Task: estimate the ML-r2SCAN result for Hf4NiP (P4/mcc).
Answer: formation energy with SOC -0.67 eV/atom

Task: estimate the ML-r2SCAN result for ZrInAs (P4/nmm).
Answer: unscreened free-carrier plasma energy ħω_p 4.52 eV

Task: estimate the ML-r2SCAN result for orthorhombic CoGeSn4 (#70).
Answer: magnetic polarization J 0.016 T

Q: What does ML-r2SCAN give for trigonal RhNi2In6 (#164)?
A: The minimum plasma frequency is 6.40 eV.